A fitted model's guesses for materials that may not exist:

With ML-r²SCAN, we obtain for Zn13Al10Dy [Fm-3m, no. 225] a bulk resistivity at room temperature of 18.1 micro-ohm cm.